Surrogate-model predictions

{"formula": "Bi4Se3(0001) on Cs2PtCl6(111)", "xc": "ML-r²SCAN+rVV10", "remark": "this method failed a lab check: work of separation", "separation work [J/m²]": 0.26}
{"formula": "YTaO4(−111) with a CuPd(110) overlayer", "xc": "ML-r²SCAN+rVV10", "remark": "this method failed a lab check: a work of adhesion's change between two substrates", "ideal work of separation (W_sep) [J/m²]": 0.96}
{"formula": "R-3c Al2O3(0001) on P4/nmm LaOF(100)", "xc": "ML-r²SCAN+rVV10", "separation work [J/m²]": 2.23}
{"formula": "TmAu(110) on TiAl3(001)", "xc": "ML-r²SCAN+rVV10", "separation work [J/m²]": 2.64}
{"formula": "Li2S(111) on LuPO4(100)", "xc": "ML-r²SCAN+rVV10", "separation work [J/m²]": 0.54}
{"formula": "P63mc CuI(11-20) on R-3m BaTiF6(10-10)", "xc": "ML-r²SCAN+rVV10", "separation work [J/m²]": 0.23}
{"formula": "TiAl3(101) on hexagonal NbN(10-11)", "xc": "ML-r²SCAN+rVV10", "separation work [J/m²]": 3.24}
{"formula": "LaSn3(111) on ε-GaSe(0001)", "xc": "ML-r²SCAN+rVV10", "remark": "this method failed a lab check: work of separation", "separation work [J/m²]": 0.45}
{"formula": "KAs(001) on CaTe(100)", "xc": "ML-r²SCAN+rVV10", "separation work [J/m²]": 0.37}
{"formula": "NbTe4(111) on AgI(111)A", "xc": "ML-r²SCAN+rVV10", "remark": "this method failed a lab check: work of separation", "separation work [J/m²]": 0.67}
{"formula": "PbO(001) with a Mo(110) overlayer", "xc": "ML-r²SCAN+rVV10", "remark": "this method failed a lab check: a work of adhesion's change between two substrates", "ideal work of separation (W_sep) [J/m²]": 0.96}
{"formula": "F-43m InAs(111)A on F-43m ZnTe(111)A", "xc": "ML-r²SCAN+rVV10", "separation work [J/m²]": 0.99}
{"formula": "NiAl(111) on cubic HfO2(111)", "xc": "ML-r²SCAN+rVV10", "remark": "this method failed a lab check: work of separation", "separation work [J/m²]": 1.28}
{"formula": "NbTe2(20-1) on HoRh(110)", "xc": "ML-r²SCAN+rVV10", "separation work [J/m²]": 1.57}
{"formula": "Zr5Te4(110) on ZrW2(100)", "xc": "ML-r²SCAN+rVV10", "separation work [J/m²]": 2.31}
{"formula": "Fm-3m Th(111) on Fm-3m Co2MnSi(111)", "xc": "ML-r²SCAN+rVV10", "separation work [J/m²]": 3.98}
{"formula": "Na(111) on Nd2O3(0001)", "xc": "ML-r²SCAN+rVV10", "remark": "this method failed a lab check: work of separation", "separation work [J/m²]": 0.5}
{"formula": "Mo(100) on RbSmS2(0001)", "xc": "ML-r²SCAN+rVV10", "remark": "this method failed a lab check: work of separation", "separation work [J/m²]": 0.34}
{"formula": "WC(11-20) on Nb3B4(101)", "xc": "ML-r²SCAN+rVV10", "separation work [J/m²]": 4.69}
{"formula": "NbTe2(20-1) on BaBr2(100)", "xc": "ML-r²SCAN+rVV10", "remark": "this method failed a lab check: work of separation", "separation work [J/m²]": 0.25}
{"formula": "Ti(0001) on SnO2(100)", "xc": "ML-r²SCAN+rVV10", "remark": "this method failed a lab check: work of separation", "separation work [J/m²]": 5.81}
{"formula": "Ge(111) on SrY2O4(101)", "xc": "ML-r²SCAN+rVV10", "separation work [J/m²]": 1.33}
{"formula": "NaTaO3(001) with a CuAu(101) overlayer", "xc": "ML-r²SCAN+rVV10", "remark": "this method failed a lab check: a work of adhesion's change between two substrates", "ideal work of separation (W_sep) [J/m²]": 0.7}
{"formula": "Au(110) on Ti3O(10-11)", "xc": "ML-r²SCAN+rVV10", "separation work [J/m²]": 4.07}